Estimates for ideal, clean interfaces

Crystal; Functional; Remark; Ideal work of separation [J/m^2]
Fm-3m ErSb(100) on Fm-3m LiF(100); ML-r2SCAN+rVV10; this method failed a lab check: work of separation; 0.3
film of SiTe2(0001) on KCl(100); ML-r2SCAN+rVV10; this method failed a lab check: work of separation; 0.2
P-3m1 TiSe2(0001) on Pnma TlAgTe(100); ML-r2SCAN+rVV10; this method failed a lab check: work of separation; 0.4
film of Ti5Si3(10-10) on Ta3N5(001); ML-r2SCAN+rVV10; this method failed a lab check: work of separation; 3.8
film of NiMnSb(100) on IrSi(101); ML-r2SCAN+rVV10; -; 3.1
Cmcm Pd3Te2(110) on C2/m BiS2(10-1); ML-r2SCAN+rVV10; this method failed a lab check: work of separation; 1.1
film of Gd2BiO2(001) on ThN(100); ML-r2SCAN+rVV10; -; 1.9
Ti-terminated CaTiO3(010)–Zr(0001) interface; ML-r2SCAN+rVV10; this method failed a lab check: a work of adhesion's change between two substrates; 2.9
film of Ti3Al(0001) on Au(100); ML-r2SCAN+rVV10; -; 4
film of cubic C(110) on InGaSb2(100) [zincblende (110)]; ML-r2SCAN+rVV10; -; 2.6
P-3m1 SrZn2P2(0001) on I4/mmm Sr4As2O(001); ML-r2SCAN+rVV10; -; 1.1
film of AuSn4(010) on InGaSb2(001) [zincblende (100)]; ML-r2SCAN+rVV10; this method failed a lab check: work of separation; 1.1
film of Sr3P2O8(01-12) on Ca4P2O(001); ML-r2SCAN+rVV10; -; 0.9
F-43m ZnSe(111)B on R-3m La2GeI2(0001); ML-r2SCAN+rVV10; -; 0.3
film of PdSi(011) on Pt2Si(101); ML-r2SCAN+rVV10; -; 2.5
film of ZrGe(010) on PtTe2(0001); ML-r2SCAN+rVV10; -; 1.3
P4/mmm PdHg(101) on Fm-3m VN(100); ML-r2SCAN+rVV10; -; 1.5
film of Bi2Ru2O7(110) on YbSi2(11-20); ML-r2SCAN+rVV10; -; 2.3
P42/mnm RuO2(100) on Pm-3m SrTiO3(110); ML-r2SCAN+rVV10; this method failed a lab check: work of separation; 1.9
film of V2C(010) on RbPrSe2(0001); ML-r2SCAN+rVV10; this method failed a lab check: work of separation; 0.5
film of Fe(111) on YSi(111); ML-r2SCAN+rVV10; -; 3.1
film of BaTe2(101) on SrH2(100); ML-r2SCAN+rVV10; -; 0.9
film of Ni2In3(10-10) on LaRh2(110); ML-r2SCAN+rVV10; -; 2.9
film of ZnCr2O4(100) on monoclinic Al2O3(100); ML-r2SCAN+rVV10; -; 1.2
Ti-terminated CaTiO3(010)–Cu(111) interface; ML-r2SCAN+rVV10; this method failed a lab check: a work of adhesion's change between two substrates; 1.1
film of HfGe2(010) on KErTe2(11-20); ML-r2SCAN+rVV10; this method failed a lab check: work of separation; 1
P-6m2 MoP(10-11) on I4/m Ga2Te5(121); ML-r2SCAN+rVV10; this method failed a lab check: work of separation; 1.7
P-6m2 MoC(10-10) on Pmn21 Te2SO7(010); ML-r2SCAN+rVV10; this method failed a lab check: work of separation; 0.4
N-terminated tungsten carbide-type TaN(0001)–Ca(111) interface; ML-r2SCAN+rVV10; this method has passed no lab check, and failed one on pairs that react; 4.5
film of Fe(110) on V2C(010); ML-r2SCAN+rVV10; -; 4.7
Pmc21 ScAlN2(010) [wurtzite (10-10)] on I-42d SiO2(110); ML-r2SCAN+rVV10; -; 2.7
film of cubic La(111) on SnSe2(0001); ML-r2SCAN+rVV10; this method failed a lab check: work of separation; 3.1